CaFe2O4-type BaGd2O4 / ML-r2SCAN+U, with HSE06's ε∞ / static dielectric constant 20.2
Hf2N2Te (space group P-3m1, No. 164) / ML-DFT-r2SCAN / static dielectric constant 23.4
MgSe2 (space group P41) / ML-DFT-r2SCAN / static dielectric constant 10.0
TlSc3O6 (space group C2) / ML-r2SCANh / static dielectric constant 17.2
Ca3HfMgO12Si3 (space group Ia-3, No. 206) / ML-DFT-r2SCAN / static dielectric constant 11.5
AlAs4B3 (space group P-43m, No. 215) / ML-DFT-r2SCAN / static dielectric constant 10.4
FeH6O6V3 (space group R-3, No. 148) / ML-r2SCAN+rVV10 and HSE06 / static dielectric constant 11.1
MnSe4TeZn4 (space group Imm2, No. 44) / ML-r2SCAN and PBEsol+U / static dielectric constant 10.2
Ag2BaF8Sn (space group P2/m, No. 10) / ML-DFT-r2SCAN / static dielectric constant 8.4
CoF5Fe (space group R3m, No. 160) / ML-r2SCAN+U and HSE06 / static dielectric constant 7.1
Ni5O7S5SiTaV (space group P2/m, No. 10) / ML-r2SCAN+U+rVV10 / static dielectric constant 16.0
Bi24Ga7AlO48 (space group Cm) / ML-DFT-r2SCAN / static dielectric constant 38.2
BiInS4Zn (space group P1, No. 1) / ML-r2SCAN and PBEsol+U / static dielectric constant 21.3
Cl6LiNiSr (space group P-31c, No. 163) / ML-r2SCAN+U and PBEsol+U / static dielectric constant 10.0
AsCa2MgSb (space group Cmc21, No. 36) / ML-r2SCAN and r2SCAN+rVV10 / static dielectric constant 15.0
La3NbO7 (space group Cmcm, No. 63) / ML-DFT-r2SCAN / static dielectric constant 60.8